A fitted model's guesses for materials that may not exist

Ba2Sr6AlV3O16 in #40; ML-r2SCAN+U; shear modulus: 66 GPa
Sb3Te2S8 in #12; ML-r2SCAN+rVV10; shear modulus: 9.7 GPa